# ML estimates for known or invented materials

[ML-HSE06 + SOC] GaAs₀.₈₇₅P₀.₁₂₅/Al₀.₅₆₂₅Ga₀.₄₃₇₅As interface on a (001) GaAs substrate: estimated energy gap of Al₀.₅₆₂₅Ga₀.₄₃₇₅As = 2.0 eV
[ML-HSE06 + SOC] In₀.₁₈₇₅Ga₀.₈₁₂₅As₀.₃₁₂₅Sb₀.₆₈₇₅/In₀.₉₃₇₅Al₀.₀₆₂₅As₀.₈₇₅Sb₀.₁₂₅ interface on a (001) GaSb substrate: estimated energy gap of In₀.₉₃₇₅Al₀.₀₆₂₅As₀.₈₇₅Sb₀.₁₂₅ = 0.21 eV
[ML-HSE06 + SOC] GaAs₀.₄₃₇₅P₀.₅₆₂₅/In₀.₇₅Al₀.₂₅As₀.₀₆₂₅P₀.₉₃₇₅ interface on a (001) GaAs substrate: estimated energy gap of In₀.₇₅Al₀.₂₅As₀.₀₆₂₅P₀.₉₃₇₅ = 1.9 eV
[ML-HSE06 + SOC] In₀.₁₂₅Ga₀.₈₇₅N/Al₀.₁₈₇₅Ga₀.₈₁₂₅N interface on a (101̄0) GaN substrate: estimated energy gap of Al₀.₁₈₇₅Ga₀.₈₁₂₅N = 3.5 eV
[ML-HSE06 + SOC] In₀.₅₆₂₅Al₀.₄₃₇₅P/AlAs₀.₆₈₇₅P₀.₃₁₂₅ interface on a (001) AlAs substrate: estimated energy gap of AlAs₀.₆₈₇₅P₀.₃₁₂₅ = 1.9 eV
[ML-HSE06 + SOC] In₀.₁₂₅Al₀.₆₈₇₅Ga₀.₁₈₇₅N/Al₀.₆₈₇₅Ga₀.₃₁₂₅N interface on a (0001) GaN substrate: estimated energy gap of Al₀.₆₈₇₅Ga₀.₃₁₂₅N = 4.4 eV
[ML-HSE06 + SOC] Al0.75Ga0.25As0.375P0.625/Zn0.9375Mg0.0625Se on Zn0.875Cd0.125Se(001): estimated energy gap of Zn₀.₉₃₇₅Mg₀.₀₆₂₅Se = 2.3 eV
[ML-HSE06 + SOC] In₀.₀₆₂₅Al₀.₆₂₅Ga₀.₃₁₂₅N/Al₀.₂₅Ga₀.₇₅N interface on a (0001) AlN substrate: estimated energy gap of Al₀.₂₅Ga₀.₇₅N = 3.8 eV